{"compound": "C₄H₁₀SeSn", "space_group": "#14", "method": "ML-r2SCAN+rVV10", "electron effective mass m* [m_e]": 1.08}
{"compound": "Ag(111) on top of orthorhombic perovskite-structured NaTaO₃(001)", "method": "ML-r2SCAN+rVV10", "remark": "this method failed a lab check", "work of separation [J/m2]": 0.59}
{"compound": "N₃ScTi₂", "space_group": "#71", "system": "(001) surface", "method": "ML-r²SCAN", "surface energy σ [J/m2]": 1.48}
{"compound": "PdBi₂–1L BiOBr interface", "method": "ML-r2SCAN+rVV10 with HSE06 band edges", "remark": "this method failed a lab check", "φBn [eV]": -0.44}
{"compound": "monolayer PtS2 on NiSi2(111)", "method": "ML-r2SCAN+rVV10 with HSE06 band edges", "remark": "this method failed a lab check", "φBn [eV]": 0.93}
{"compound": "junction between InₓAl₁₋ₓAs (x = 0.1875) and Al₀.₆₈₇₅Ga₀.₃₁₂₅As₀.₆₂₅Sb₀.₃₇₅, (001) orientation, at the in-plane lattice constant of GaP₀.₇₅Sb₀.₂₅", "method": "ML-HSE06+SOC", "remark": "this method failed a lab check", "conduction-band edge of Al₀.₆₈₇₅Ga₀.₃₁₂₅As₀.₆₂₅Sb₀.₃₇₅ above that of In₀.₁₈₇₅Al₀.₈₁₂₅As [eV]": 0.03}
{"compound": "GePt₃₁S₃₂", "space_group": "#8", "system": "platinum on the germanium site", "method": "ML-HSE", "remark": "further charges may be stable", "(+/0) donor level above the valence band [eV]": 0.25}
{"compound": "orthorhombic In₂Mo₃O₁₂", "method": "ML-r2SCANh", "static dielectric constant κ": 6.17}
{"compound": "Ir₄Si₄Sm₃", "space_group": "#12", "method": "ML-r²SCAN", "ΔEf [eV atom⁻¹]": -1.11}
{"compound": "amorphous As19Ge13Te51S17", "method": "ML-r2SCAN+D3", "remark": "a learned potential made the glass", "formation energy per atom (ΔEf) [eV atom⁻¹]": 0.02}
{"compound": "C2221 Y3TaO7(100) on Fm-3m BaS(100)", "method": "ML-r2SCAN+rVV10 with HSE06 band edges", "valence-band edge of Y₃TaO₇ above that of BaS [eV]": -1.27}
{"compound": "BaHg2Pt7B2", "space_group": "Cmc21", "method": "ML-r²SCAN", "estimated energy band gap [eV]": 0.00}
{"compound": "tetragonal InGaP₂(001) [zincblende (100)] on top of monoclinic SrNb₂O₆(101)", "method": "ML-r2SCAN+rVV10 with HSE06 band edges", "valence-band edge of InGaP₂ above that of SrNb₂O₆ [eV]": 3.61}
{"compound": "As₂Br₂OS", "space_group": "#2", "method": "ML-r²SCAN", "electronic contribution to the dielectric constant from r2SCAN": 4.81}
{"compound": "F₄NaPu", "space_group": "#123", "method": "ML-HSE", "estimated energy band gap [eV]": 3.39}
{"compound": "YVO4", "space_group": "I41/a", "system": "Ir on Y's site", "method": "ML-HSE", "remark": "further charges may be stable", "(0/-) acceptor level above the valence band [eV]": 2.83}